{"formula": "amorphous Ge5Si5Ga3Se87", "xc": "an ML model of a learned potential", "density [g/cm³]": 3.95}
{"formula": "amorphous Ge57Sc43 oxide", "xc": "an ML model of a learned potential", "density [g/cm³]": 3.75}
{"formula": "amorphous germanium-tellurium (57 at.% Ge and 43 at.% Te)", "xc": "an ML model of a learned potential", "density [g/cm³]": 5.29}
{"formula": "a-Si26.7Y4.2Sc3.8O65.3", "xc": "an ML model of a learned potential", "density [g/cm³]": 2.65}
{"formula": "amorphous Al50As50 oxynitride with 23% N", "xc": "an ML model of a learned potential", "density [g/cm³]": 3.64}
{"formula": "amorphous Si17Sb7Se56S20", "xc": "an ML model of a learned potential", "density [g/cm³]": 3.38}
{"formula": "amorphous Ga46Sb19S18Se17", "xc": "an ML model of a learned potential", "density [g/cm³]": 4.68}
{"formula": "a-Si21Sc19.4O36.3N23.2", "xc": "an ML model of a learned potential", "density [g/cm³]": 3.27}
{"formula": "a-Ge15Ta10.8Al6.9O67.3", "xc": "an ML model of a learned potential", "density [g/cm³]": 4.52}
{"formula": "glassy silicon lanthanum oxide (La/(Si+La) = 0.04)", "xc": "an ML model of a learned potential", "density [g/cm³]": 2.33}
{"formula": "amorphous gallium-germanium-sulfur (19 at.% Ga, 24 at.% Ge and 57 at.% S)", "xc": "an ML model of a learned potential", "density [g/cm³]": 3.35}
{"formula": "amorphous Ge17Ga14Se52S17", "xc": "an ML model of a learned potential", "density [g/cm³]": 3.91}
{"formula": "amorphous germanium-antimony-tellurium-selenium (48 at.% Ge, 14 at.% Sb, 19 at.% Te and 19 at.% Se)", "xc": "an ML model of a learned potential", "density [g/cm³]": 5.16}
{"formula": "amorphous Ge15Sb15As6Se64", "xc": "an ML model of a learned potential", "density [g/cm³]": 4.45}
{"formula": "a-GaS9", "xc": "an ML model of a learned potential", "density [g/cm³]": 2.21}
{"formula": "a-Si26.6Al6La4.9O48.8N13.8", "xc": "an ML model of a learned potential", "density [g/cm³]": 3.15}